Approximate values: calculated results with some random noise added.

Note on a Σ5(210) grain boundary in Ir with Cl for its roomy atom: segregation energy per defect with approximate r²SCAN (Ansatz, on a learned potential's structure, mesh ang: 24, spin orbit: True) is -2.53 eV.
Density functional theory with approximate HSE06 (Ansatz, on a learned potential's structure, coarse mesh) puts the segregation energy per defect for a Σ9(221) grain boundary in Cu with C at interstitial sites 1 and 3, O at the loose substitutional site and S at the tight substitutional site at about -0.5 eV.
Evaluating the binding energy of the complex (neutral defects, positive means attraction) for F on O's site next to Ga on Zn's site in wurtzite ZnO (P63mc) with approximate HSE gives -0.4 eV.
Note on Al on Ga's site next to Be on Ga's site in wurtzite GaN (P63mc): binding energy of the complex (neutral defects, positive means attraction) with approximate HSE is 0.2 eV.
